TlFePuS3 (P3m1) | ML-DFT (r2SCAN) | atomic volume: 25 A^3/atom
LaMnAlSi2 (P4/nmm) | ML-DFT (r2SCAN) | atomic volume: 19 A^3/atom
MgZr4Mn2Cu2Sn3 (Cmce) | ML-DFT (r2SCAN) | atomic volume: 19 A^3/atom
Co4AuAl5 (P4/mmm) | ML-DFT (r2SCAN) | atomic volume: 12 A^3/atom